| Crystal | Space group | Functional | Average interband ε₂ between 800 and 2500 nm |
|---|---|---|---|
| Ba6As2PO | P3m1, no. 156 | ML-r2SCAN+rVV10 | 1.4 |
| AgCoLa2As | P4/mmm, no. 123 | ML-r²SCAN | 26.7 |